Estimates, from a fitted model

For each compound: ML-estimated enthalpy of formation [eV/atom]; ML-estimated modulus of elasticity [GPa]; ML-estimated Debye θ [kelvin]; ML-estimated volume per atom [Å³]; ML-estimated highest phonon frequency [cm-1]
NbAl1.22Cu0.78: -0.40, 225, 439, 15.12, 420
CdCl: -0.98, 25.6, 160, 25.8, 232
V3LuO9: -2.69, 77, 348, 14.06, 1009
Sr2Nd6C2S3O12: -3.03, 99, 333, 16.11, 1265
Nb3.83Ge0.17: -0.07, 103, 282, 17.88, 239
Ba3Co2O6: -2.26, 108, 303, 15.59, 622
MgAs2: -0.41, 52, 267, 23.9, 313
I4/mmm SmS12: -0.43, 21.7, 198, 25.7, 549